Approximate values from a learned model for possibly hypothetical materials (not simulated directly):

ML-r²SCAN+rVV10 run on single-layer ZrS2 supported on PdTe2 finished: unrelaxed interfacial cleavage energy = 0.3 J m-2
ML-r²SCAN, from the Fermi surface run on cubic AlFeRu2 (Fm-3m, No. 225) finished: ⟨ħω_p⟩ = 4.1 eV